Estimates for ideal, clean interfaces

At the ML-r2SCAN+rVV10 level, a Sr2Nb5O9(001)/cubic lanthanum aluminate (110) stack (remark: this method failed a lab check: work of separation) shows a W_sep of 1.38 J m-2.

According to ML-r2SCAN+rVV10, a palladium ditelluride (0001)/yttrium diboride (10-11) stack has a W_sep of 1.69 J m-2.

According to ML-r2SCAN+rVV10, a Co2MnGa(100)/AlInP2(001) [zincblende (100)] stack (remark: this method failed a lab check: work of separation) has a W_sep of 2.31 J m-2.

At the ML-r2SCAN+rVV10 level, a ZrPtGe(001)/yttrium oxyfluoride (01-12) stack (remark: this method failed a lab check: work of separation) shows a W_sep of 1.57 J m-2.

According to ML-r2SCAN+rVV10, Fm-3m Co2FeAl(100) on P6/mmm NbB2(10-11) has a W_sep of 4.31 J m-2.

According to ML-r2SCAN+rVV10, the gallium(010)/zinc fluoride (100) (rutile structure) interface (remark: this method has passed no lab check, and failed one on pairs that react) has a W_sep of 1.05 J m-2.

According to ML-r2SCAN+rVV10, a Ti5Si4(001)/calcium selenide (100) stack (remark: this method failed a lab check: work of separation) has a W_sep of 0.99 J m-2.

According to ML-r2SCAN+rVV10, an Ir3Si4(100)/iridium monosilicide (011) stack has a W_sep of 4 J m-2.

At the ML-r2SCAN+rVV10 level, a Ti3AlC(111)/vanadium nitride (100) stack shows a W_sep of 3.44 J m-2.

At the ML-r2SCAN+rVV10 level, a bcc tungsten(110)/ditungsten carbide (010) stack shows a W_sep of 5.7 J m-2.

At the ML-r2SCAN+rVV10 level, a cubic lead titanate (110)/tin disulfide (0001) stack shows a W_sep of 0.33 J m-2.

According to ML-r2SCAN+rVV10, Be(0001) on Nb2C(01−12) (anti-CdI2 structure) (remark: this method has passed no lab check, and failed one on pairs that react) has a W_sep of 3.2 J m-2.